Estimates, from a fitted model

For each compound: ML-estimated incompressibility [GPa]; ML-estimated formation enthalpy [eV/atom]
Ag0.3Pd0.7 = 160 -0.05
Ba2O = 16 -1.90
Re₂Sb = 210 0.11
LiHfHoSe₄ = 52 -1.72
Y₃GaPd = 65 -0.70
LaMn0.3Al0.7O3 = 170 -3.50
iron(III) sulfide = 62 -0.54
Ca2NbRhSe6 = 63 -1.22
C0.94Hf2N0.06Y = 110 -0.63
PrGaSi = 90 -0.74
Sr2LaTaO6 = 130 -3.43
Ga2P0.15As0.85Te3 = 36 -0.39
InAg₂ = 78 -0.05
HoAu₁₂ (Fm-3m, cubic) = 150 -0.20
RbB3 = 65 -0.06
Mo₀.₉₂S₀.₀₈ = 260 -0.07
Zr₀.₉₃Se₁.₅₉S₀.₄₁ = 37 -1.57
NaCaSr2F7 = 66 -3.99
MgGeNiS4 = 55 -0.83